# Predictions of a model fitted to DFT for real and hypothetical materials

Calculations on Ir5Pb2B4 [Cm] with ML-r2SCAN yield a sunlight absorbed by an opaque piece of 47.8 %.